Compound & Symmetry & System & Theory & Remark & Result \\
\hline
CoMnTa$_{2}$ & Fm$\bar{3}$m & V$_{\mathrm{Ta}}^{0}$, Ta-rich & ML-r2SCAN & - & formation energy 2.23 eV \\
aluminum antimonide–Al$_{0.5625}$Ga$_{0.4375}$P$_{0.375}$Sb$_{0.625}$ heterointerface on GaSb(110) & - & - & ML-HSE06 with spin–orbit coupling & this method failed a lab check & valence-band offset (AlSb minus Al$_{0.5625}$Ga$_{0.4375}$P$_{0.375}$Sb$_{0.625}$) -0.03 eV \\
amorphous (HfO$_{2}$)$_{0.925}$(P$_{2}$O$_{5}$)$_{0.075}$ & - & - & ML-r2SCAN & a learned potential made the glass & total dielectric constant (electronic + ionic) 15.8 \\
film of ZrNi on silicon(110) & - & - & ML-r2SCAN & - & interfacial energy γ -0.32 J m⁻² \\
SnCoNiO$_{5}$ & Cc & (50$\bar{2}$) surface, from the bulk band edges & ML-r2SCAN & - & ionization potential 6.52 eV \\
WTlRbS$_{4}$ & P2$_{1}$/m & - & ML-r2SCAN+rVV10 & - & predicted band gap E$_{g}$ 2.22 eV \\
Zn$_{0.8125}$Cd$_{0.1875}$S$_{0.25}$Se$_{0.75}$–Si$_{1-x}$Ge$_{x}$ (x = 0.75) heterointerface on Si$_{0.25}$Ge$_{0.75}$(110) & - & - & ML-HSE06 with spin–orbit coupling & this method failed a lab check & valence-band offset (Zn$_{0.8125}$Cd$_{0.1875}$S$_{0.25}$Se$_{0.75}$ minus Si$_{0.25}$Ge$_{0.75}$) -1.40 eV \\
Ba$_{x}$Sr$_{1-x}$TiO$_{3}$ (x = 0.5)–KTa$_{x}$Sb$_{1-x}$O$_{3}$ (x = 0.5) heterointerface on KNb$_{0.75}$Sb$_{0.25}$O$_{3}$(001) & - & - & an ML model of a dielectric-dependent hybrid with spin–orbit coupling & this method failed a lab check & valence-band offset (Ba$_{0.5}$Sr$_{0.5}$TiO$_{3}$ minus KTa$_{0.5}$Sb$_{0.5}$O$_{3}$) 0.77 eV \\
Pnma GdScO3(110) on I41/a SrWO4(112) & - & - & ML-r2SCAN+rVV10 with HSE06 band edges & 4f levels left out & valence-band offset (GdScO$_{3}$ minus SrWO$_{4}$) 1.37 eV \\
Zn$_{4}$Ba$_{3}$Ge$_{4}$ & Immm & (010) surface & ML-r2SCAN & - & E$_{surf}$ 0.76 J m⁻² \\
Ba6Hf6Au8O3 & P1 & - & ML-r2SCAN & - & predicted band gap E$_{g}$ 0.00 eV \\
fcc Ta & - & isolated P impurity & ML-r2SCAN & - & solution enthalpy referenced to the pure solute element -0.68 eV \\
gold(100) contact to ML α-In$_{2}$Se$_{3}$ (tetrahedral indium down) & - & - & ML-r2SCAN+rVV10 with HSE06 band edges & this method failed a lab check & n-type Schottky barrier height 0.42 eV \\
GaNa$_{2}$TeO$_{4}$F$_{3}$ & Imma & - & ML-r2SCAN & - & static dielectric constant κ 9.1 \\
CoPO$_{4}$ & P2$_{1}$/c & - & ML-r2SCAN+U & - & formation energy per atom -1.93 eV/atom \\
cubic zinc selenide (110)/rhombohedral bismuth selenide (0001) junction & - & - & ML-r2SCAN+rVV10 & this method failed a lab check & ideal work of separation 0.23 J m⁻² \\